ML-r2SCAN+rVV10 shifted to the HSE06 gap gives BaSrVS4 (space group C2/c, no. 15) a predicted onset above band gap of 0.089 eV. ML-r2SCAN+U shifted to the HSE06 gap gives Mg30TiZrO32 (space group P4/mmm, no. 123) a predicted onset above band gap of 1.779 eV.